Surrogate-model predictions:

ML-r2SCAN run on La3NO3 in Pnma (remark: without LO-TO splitting) finished: highest phonon wavenumber at q = 0 (without LO–TO splitting) = 576 1/cm